Properties predicted by machine learning for known or invented materials

ML-r2SCAN+rVV10 run on La2Si2O7(001) on top of Cu(111) (remark: this method failed a lab check) finished: work of separation = 1.04 J/m^2
ML-r2SCAN+rVV10 run on P63/mmc Nb2AlC(0001) on F-43m GaN(100) (remark: this method failed a lab check) finished: work of separation = 5.43 J/m^2
ML-r2SCAN+rVV10 run on BaO(100) on top of BaMg2As2(0001) (remark: this method failed a lab check) finished: work of separation = 1.08 J/m^2
ML-r2SCAN+rVV10 run on CaHCl(001) on top of Li2Se(111) (remark: this method failed a lab check) finished: work of separation = 0.26 J/m^2